Estimates for ideal, clean interfaces

ML-estimated r2SCAN+rVV10 gives GaAs (110) [F4̄3m]/AgLaOS (001) [P4/nmm] a work of separation of 0.87 J/m².

ML-estimated r2SCAN+rVV10 gives NaAlF₄ (010) [Cmcm]/MgTi₂O₅ (001) [Cmcm] a work of separation of 0.77 J/m².

ML-estimated r2SCAN+rVV10 gives Pm-3m TbMg(100) on Cmce CoGe2(201) a work of separation of 3.09 J/m².

ML-estimated r2SCAN+rVV10 predicts that Ca (001) bonded to BeAl₂O₄ (100) (remark: this method failed a lab check: a work of adhesion's change between two substrates) has a work of separation of 1.81 J/m².

ML-estimated r2SCAN+rVV10 gives Pbcn FeAl3Si2(001) on Fm-3m Ag(100) a work of separation of 2.28 J/m².

ML-estimated r2SCAN+rVV10 gives VN (100) [Fm3̄m]/Pd₂B (110) [Pnnm] a work of separation of 1.68 J/m².

ML-estimated r2SCAN+rVV10 gives Bi₂O₂S (021) [Pnnm]/CdO (100) [Fm3̄m] a work of separation of 0.58 J/m².

ML-estimated r2SCAN+rVV10 predicts that In (110) [I4/mmm]/SmRh (110) [Pm3̄m] has a work of separation of 1.95 J/m².